Estimated by a model fitted to DFT

- film of orthorhombic SrCaGe(001) on cubic CaSe(100): surrogate r2SCAN+rVV10 separation work 0.62 J m-2
- film of D019 Ti₃Al(0001) on rhombohedral Ni₃Se₂(101̄1): surrogate r2SCAN+rVV10 separation work 2.98 J m-2
- film of cubic Rb₂O(111) on orthorhombic SiS₂(100): surrogate r2SCAN+rVV10 separation work 0.23 J m-2
- film of face-centered cubic Ag(111) on rhombohedral SrSn₂As₂(0001): surrogate r2SCAN+rVV10 separation work 0.98 J m-2
- film of orthorhombic V₃B₄(001) on trigonal MgCl₂(0001): surrogate r2SCAN+rVV10 (remark: this method failed a lab check: work of separation) separation work 0.55 J m-2
- film of orthorhombic FeAl₆(111) on tetragonal Pt₂Si(101): surrogate r2SCAN+rVV10 separation work 2.86 J m-2
- film of face-centered cubic Rh(111) on rhombohedral RhF₃(011̄2): surrogate r2SCAN+rVV10 (remark: this method failed a lab check: work of separation) separation work 1.53 J m-2
- film of cubic TiN(100) on monoclinic Cu₆Sn₅(110): surrogate r2SCAN+rVV10 separation work 1.25 J m-2
- Pnma LaInO3(001) on F-43m BeS(110): surrogate r2SCAN+rVV10 separation work 2.11 J m-2
- P4/mmm MnAl(001) on P212121 BaGeO3(001): surrogate r2SCAN+rVV10 (remark: this method failed a lab check: work of separation) separation work 0.9 J m-2
- P4mm BaTiO3(110) on Fd-3m Mg2GeO4(110): surrogate r2SCAN+rVV10 separation work 2.9 J m-2
- P63/mcm Ti5Si3(10-10) on P4/mmm MnIr(110): surrogate r2SCAN+rVV10 separation work 4.62 J m-2